Estimates, from a fitted model

# ML-estimated volume modulus [GPa]; ML-estimated thermal conductivity [W/(m K)]; ML-estimated Debye temperature [K]; ML-estimated formation enthalpy [eV per atom]
Si12P5: 71, 16, 530, -0.14
Hg0.95Cd0.05Te: 43, 1.2, 140, -0.18
Ni2Ge: 180, 22, 340, -0.31
Li0.6Na0.4F: 56, 7.1, 570, -3.13
H2Li9O13Ta3: 80, 1.8, 480, -2.55
Ca5H0.3P3O12.6Cl0.4: 90, 2.1, 530, -3.20
ScClO: 43, 8, 360, -3.34
GaCsI4O12: 27, 0.9, 210, -0.77
Al1.9Ga0.1O3: 240, 13, 960, -3.42
Tb0.05Dy0.95: 41, 7.9, 180, -0.06
Bi1.9Lu0.1Fe4O9 (Pbam): 90, 3.3, 370, -1.60
Ti0.96Mo0.04B1.97: 250, 90, 1200, -1.08
PbGa2Co2O8: 160, 3.7, 420, -1.57
Ba3Pb2S2: 35, 3.0, 160, -1.52
Mg3B2Br12: 11, 0.9, 130, -1.24
Ti3GaC2: 180, 30, 700, -0.89
Cr2Sr2O5: 120, 3.6, 440, -2.72
Ga3Ni2P: 120, 30, 340, -0.43
F0.951Pt0.049: 9, 2.2, 180, -0.48
Ti0.7Nb0.3ClO: 33, 3.2, 280, -2.52
Cr3N2: 270, 14, 680, -0.52
Tb5Se7: 77, 2.2, 230, -2.12
Fe2S (P4/nmm): 100, 3.4, 360, -0.33
Cs0.97FLi0.03: 24, 0.70, 170, -2.88